Estimated by a model fitted to DFT

{"compound": "monoclinic HfO2", "system": "lithium replacing a hafnium atom paired with an Y_Hf substitution", "method": "estimated HSE06", "neutral complex dissociation energy [eV]": 1.2}
{"compound": "wurtzite GaN", "space_group": "P63mc", "system": "As_N substitutional defect next to a single La atom replacing Ga", "method": "estimated HSE06", "charge-neutral pair binding energy [eV]": -0.29}
{"compound": "α-quartz SiO2", "space_group": "P3221", "system": "Y_Si-N_i complex", "method": "ML-HSE06", "binding energy of the -1 complex [eV]": 0.65}
{"compound": "SiGe, ordered as zinc blende (the real alloy is random)", "system": "complex of a copper atom at an interstitial site and a Cu_i interstitial", "method": "ML-HSE06", "fixed-charge binding energy (q = +2) [eV]": -0.05}
{"compound": "wurtzite BeO", "system": "H at an interstitial site adjacent to Na on the Be sublattice", "method": "estimated HSE06", "remark": "shallow levels aren't counted", "0/-2 level, VBM-referenced [eV]": 6.45}
{"compound": "β-Ga2O3", "space_group": "C2/m", "system": "substitutional Mo on the Ga sublattice next to a Ga vacancy", "method": "surrogate HSE06", "binding energy (positive if they attract) (Mo_Ga(+2) + v_Ga(0) → Mo_Ga–v_Ga(+2)) [eV]": 1.69}
{"compound": "α-Al2O3", "system": "P on O's site next to Sn on Al's site", "method": "ML-HSE06", "pair binding energy at total charge +2 [eV]": 0.18}
{"compound": "Cu2O", "space_group": "Pn-3m", "system": "Cu vacancy in the first coordination shell of a single Li atom replacing Cu", "method": "surrogate HSE06", "neutral binding energy [eV]": 0.19}
{"compound": "baddeleyite (ZrO2)", "system": "Al on Zr's site next to W on Zr's site", "method": "estimated HSE06", "energy gain upon Al_Zr(0) + W_Zr(+2) → Al_Zr–W_Zr(+2) [eV]": 0.36}
{"compound": "bixbyite In2O3", "system": "Cl atom occupying an O site next to a W_In substitution", "method": "ML-predicted HSE06", "remark": "shallow levels aren't counted", "+3/+2 charge-state transition energy above the VBM [eV]": 2.35}
{"compound": "SnO", "system": "Br atom at an interstitial site with charge +3, tetragonal", "method": "ML-estimated r2SCAN", "migration barrier [eV]": 1.04}
{"compound": "rock-salt TiN", "system": "Re_N with a neighbouring V_N", "method": "ML-estimated r2SCAN", "migration barrier [eV]": 3.79}